Zr₃Zn–ZrO₂ interface | ML-r2SCAN (remark: a learned potential made the glass) | unrelaxed work of separation: 3.79 J/m2